monolayer WSe<sub>2</sub> on a NbSe<sub>2</sub> electrode by ML-r2SCAN+rVV10 -> work of separation without relaxation 0.32 J m⁻²
monolayer h-BN on a TiTe<sub>2</sub> electrode by ML-r2SCAN+rVV10 -> work of separation without relaxation 0.25 J m⁻²
monolayer antimonene on a TaC(100) electrode by ML-r2SCAN+rVV10 -> work of separation without relaxation 0.86 J m⁻²
monolayer ZrNCl on WSi2(110) by ML-r2SCAN+rVV10 -> work of separation without relaxation 0.38 J m⁻²